Compound	Symmetry	Functional	E-modulus [GPa]
Zr2Cu2O5	P-1	ML-r2SCAN	101